* amorphous Ge₀.₃₅Si₀.₂₄Se₀.₄₁: ML-r2SCAN+rVV10 (remark: a learned potential made the glass) formation energy per atom -0.10 eV atom⁻¹
* C₁₆H₁₄F₃NO₃ (P-1), pair of O_C and C_O antisite defects, charge: 0: ML-r2SCAN+rVV10 formation energy of a close antisite pair 0.29 eV
* ZrSi2S6 (R-3): ML-r2SCAN and r2SCAN+rVV10 ε_inf 6.31
* amorphous La₀.₅₅B₀.₂₇Sc₀.₁₈O₁.₅: ML-r2SCAN+rVV10 (remark: a learned potential made the glass) formation energy per atom -3.52 eV atom⁻¹
* bcc Mo (110)/L21 Co₂MnAl (110): ML-r2SCAN+rVV10 (remark: this method failed a lab check) work of separation 5.28 J/m²
* GdAsCu₂O₂Se₂ (P4mm): ML-DFT-r2SCAN estimated energy gap 0.46 eV
* rhombohedral ZnCO₃ (10-14)/cubic Laves phase YPt₂ (100): ML-r2SCAN+rVV10 (remark: this method failed a lab check) work of separation 1.74 J/m²
* NbSe₂–1L-α-In₂Se₃ (tetrahedral In down) interface: ML-r2SCAN+rVV10 unrelaxed work of separation W_sep 0.24 J/m²
* Pd-Mo compound PdMo₂ (Fm-3m), (110) slab: ML-DFT-r2SCAN γ_surf 2.36 J/m²
* BaCaCu2As2 (P-3m1): ML-DFT-r2SCAN K_0 63 GPa
* V-Nb-Sn compound V₂NbSn (Fm-3m): ML-DFT-PBEsol modulus of rigidity 52 GPa
* Ra3Hf5C2S9 (Immm), (110) surface: ML-DFT-r2SCAN workfunction 3.91 eV
* β-Al0.75In0.25GaO3/β-Al1.5Ga0.5O3 on β-Ga2O3(001): an ML model of a dielectric-dependent hybrid + SOC (remark: this method failed a lab check) valence band discontinuity ΔE_v (positive if higher in β-Al₀.₇₅In₀.₂₅GaO₃) 0.25 eV
* bilayer NbFeSe₄: ML-r2SCAN+rVV10 (remark: this method failed a lab check) work of separation 0.356 J/m²
* 1T-TaS₂–1L-α-In₂Se₃ (tetrahedral In down) interface: ML-r2SCAN+rVV10 unrelaxed work of separation W_sep 0.25 J/m²
* PdAs₂ in contact with O-terminated diamond (111): ML-DFT-r2SCAN interface energy per unit area -2.15 J/m²